Q: What does ML-r2SCAN with HSE06 band edges give for HfSn on 4H-SiC(000-1) (remark: this method failed a lab check)?
A: The n-type barrier height is 1.21 eV.

Task: estimate the ML-r2SCAN with HSE06 band edges result for BaSi6/Si(110) (remark: this method failed a lab check).
Answer: n-type barrier height 0.66 eV

Task: estimate the ML-r2SCAN with HSE06 band edges result for TaPt3/N-terminated diamond(100) (remark: this method failed a lab check).
Answer: n-type barrier height 3.39 eV

Q: What does ML-r2SCAN with HSE06 band edges give for ScPd2Ga/AlGaN2(0001) (remark: this method failed a lab check)?
A: The n-type barrier height is 1.84 eV.

Task: estimate the ML-r2SCAN with HSE06 band edges result for Sc3FeC4 on diamond(111) (remark: this method failed a lab check).
Answer: n-type barrier height 4.21 eV

Q: What does ML-r2SCAN with HSE06 band edges give for CuZn/ZnO(10-10) (remark: this method failed a lab check)?
A: The n-type barrier height is 0.10 eV.

Task: estimate the ML-r2SCAN with HSE06 band edges result for Pt5Ga3/CdS(0001) (remark: this method failed a lab check).
Answer: n-type barrier height 0.43 eV

Task: estimate the ML-r2SCAN with HSE06 band edges result for ZrB2/diamond(111) (remark: this method failed a lab check).
Answer: n-type barrier height 4.30 eV

Q: What does ML-r2SCAN with HSE06 band edges give for Nb3Os/InGaP2(001) (remark: this method failed a lab check)?
A: The n-type barrier height is 0.74 eV.

Q: What does ML-r2SCAN with HSE06 band edges give for MgPd3/ZnO(10-10) (remark: this method failed a lab check)?
A: The n-type barrier height is -0.05 eV.

Q: What does ML-r2SCAN with HSE06 band edges give for ScCu2Ga/SiGe(100) (remark: this method failed a lab check)?
A: The n-type barrier height is 0.31 eV.

Q: What does ML-r2SCAN with HSE06 band edges give for K/H-terminated diamond(100) (remark: this method failed a lab check)?
A: The n-type barrier height is 3.64 eV.

Task: estimate the ML-r2SCAN with HSE06 band edges result for TaMoN/InP(110) (remark: this method failed a lab check).
Answer: n-type barrier height 0.27 eV

Q: What does ML-r2SCAN with HSE06 band edges give for ZrAs/GaN(10-10) (remark: this method failed a lab check)?
A: The n-type barrier height is 0.66 eV.

Task: estimate the ML-r2SCAN with HSE06 band edges result for Mo on AlN(000-1) (remark: this method failed a lab check).
Answer: n-type barrier height 2.49 eV

Q: What does ML-r2SCAN with HSE06 band edges give for YNi/H-terminated diamond(100) (remark: this method failed a lab check)?
A: The n-type barrier height is 3.28 eV.